Estimates, from a fitted model

Columns: ML-estimated characteristic Debye temperature [K]; ML-estimated Young's modulus E [GPa]; ML-estimated volume per atom [Å³]
ZnP2H20S2O14, 361, 29.4, 9.44
Li8GeS6, 423, 58, 17.03
LuOs3Si2, 323, 263, 15.28
TaPdAl5, 408, 187, 16.06
ZrCuP2 (F-43m, No. 216), 417, 168, 15.94
GeS0.8Se0.2, 260, 52, 21.0
Eu2CH6, 299, 53, 11.87
Li2Pd3Se4 (Fddd, No. 70), 209, 44.9, 19.37
La0.29Nd0.71B6, 714, 285, 10.12
Ba0.36Rb0.64SbO3, 452, 172, 14.86
Zn2Ge2P3Sb, 364, 109, 21.8
Sc0.99Ir2In1.01, 311, 218, 16.29
Tb0.7Sm0.3Mg6.2, 333, 59, 24.6
HgBi2, 103, 30.8, 29.8
Al3P2, 486, 108, 19.57
SrPdTa2, 201, 96, 22.0
KBa3O4, 274, 79, 20.6
TaPtGe, 253, 156, 15.66
W5P3, 365, 315, 14.31
Al5GeGa2, 320, 75, 17.58
La2As17 (P63/mmc, No. 194), 256, 71, 23.2
RuCoPdMn, 386, 234, 13.47
TbN2, 435, 233, 12.23
Te2Y, 224, 75, 28.7
Co0.93Ru0.07, 438, 217, 11.39
Mg3Bi1.97Te0.03, 172, 35.1, 27.8
SrHg2As2, 186, 62, 25.6
Rh0.78Ru0.22, 482, 395, 13.64
HfFe0.01Co0.99Sb (F-43m, No. 216), 340, 207, 18.35
Mn3Bi2, 166, 51, 22.1
Rh0.85Cu0.15, 447, 304, 13.53
EuGaPb2, 152, 56, 27.4